Crystal, Theory, Interface energy [J/m²]
La2Sn5 on 6H-SiC(000-1), ML-r2SCAN, 1.53
NiSb deposited on GaSb(001), ML-r2SCAN, 0.77
NiSi on α-Ga2O3(0001), ML-r2SCAN, -0.43
"Nb3In on Si(001), with segregated Ga", ML-r2SCAN, 0.40
TiC deposited on ZnO(0001), ML-r2SCAN, -3.75
HfGe2 on InAlAs2(110), ML-r2SCAN, 0.62
Zn deposited on 3C-SiC(110), ML-r2SCAN, 2.07
Ti deposited on BP(001), ML-r2SCAN, -0.47